compound, symmetry, system, theory, remark, result
amorphous Fe61Co28B11, -, -, ML-DFT-r2SCAN, a learned potential made the glass, E_form 0.05 eV per atom
film of CuAu (101) on LiF (110), -, -, ML-r²SCAN+rVV10, this method failed a lab check, ideal work of separation 0.52 J m⁻²
Zn3ScN3, No. 10, (001)-oriented surface, ML-DFT-r2SCAN, -, E_vac − E_VBM 4.05 eV
Ba2Sr2Al6MoO16, C2/c, -, ML-DFT-r2SCAN, -, K0 82 GPa
Ba2VReO8, No. 82, Mo_{V} center, ML-r²SCAN with HSE06 band edges, further charges may be stable, (0/1+) level relative to the valence band maximum 3.38 eV
Ni2CoAl, I4mm, -, ML-DFT-r2SCAN, -, estimated E_gap 0.00 eV
ordered Cs0.75Li0.25MoO2, No. 162, -, ML-r²SCAN+U and HSE06, -, static dielectric constant 10.5
TlLaW2O8, I-4, -, ML-r²SCAN+rVV10, -, effective mass of holes 1.93 m₀
HfTaMn3CoSb5Os4, No. 160, -, ML-DFT-r2SCAN, -, formation energy per atom -0.21 eV per atom
GeSe monolayer contacted by Rh (110), -, -, ML-r²SCAN+rVV10, -, rigid work of separation 4.48 J m⁻²
Ca2AsI (10-14) on Si2CN4 (100), -, -, ML-r²SCAN+rVV10, this method failed a lab check, ideal work of separation 0.97 J m⁻²
In0.375Ga0.625As0.3125P0.6875/InP on GaP(001), -, -, ML-HSE06 + spin-orbit coupling, this method failed a lab check, conduction band offset Ec(InP) − Ec(In0.375Ga0.625As0.3125P0.6875) -0.35 eV
AlGaN2 (100) [wurtzite (11-20)] grown on Ca2ZnN2 (001), -, -, ML-r²SCAN+rVV10 with HSE06 band edges, -, valence band offset Ev(AlGaN2) − Ev(Ca2ZnN2) -0.57 eV
Rb3AgTe2, No. 167, -, ML-DFT-HSE06, -, estimated E_gap 2.78 eV
Ca3CuGa3Ge2, No. 189, -, ML-DFT-r2SCAN, -, K0 62 GPa
a-Co76B8P16, -, -, ML-DFT-r2SCAN, a learned potential made the glass; the modulus is about 15% above a fully relaxed glass's, modulus of elasticity 166 GPa
amorphous SiO2/HfO2 with an oxide layer of 50% Ba and 50% Pa, -, -, ML-DFT-r2SCAN, a learned potential made the glass; this method failed a lab check; the HfO2 is largely crystalline, Vth change -0.688 V
amorphous Se96Sc4 oxide, -, -, an ML model of a learned potential, -, dens. 3.70 g/cm3
SrHfxTi1−xO3 (x = 0.75)–SrxPb1−xHfO3 (x = 0.5) heterointerface on SrSn0.5Ti0.5O3(001), -, -, an ML model of a dielectric-dependent hybrid + spin-orbit coupling, this method failed a lab check, valence band offset Ev(SrHf0.75Ti0.25O3) − Ev(Sr0.5Pb0.5HfO3) -1.12 eV
BaCaNI, No. 160, -, ML-DFT-r2SCAN, -, clamped-ion permittivity ε∞ computed with the r2SCAN functional 5.35
Zr2Si/AlN (0001) contact, -, -, ML-r²SCAN with HSE06 band edges, this method failed a lab check, n-type Schottky barrier height 2.48 eV
CdxZn1−xO (x = 0.125)–In0.1875Al0.375Ga0.4375N heterointerface on GaN(0001), -, -, ML-HSE06 + spin-orbit coupling, this method failed a lab check, conduction band offset Ec(In0.1875Al0.375Ga0.4375N) − Ec(Cd0.125Zn0.875O) 0.58 eV
tetragonal BaTiO3 (100) on PtSn (10-10), -, -, ML-r²SCAN+rVV10, this method failed a lab check, ideal work of separation 0.91 J m⁻²
SrCa5S6, No. 12, (001)-oriented surface, ML-DFT-r2SCAN, -, surface energy 0.87 J m⁻²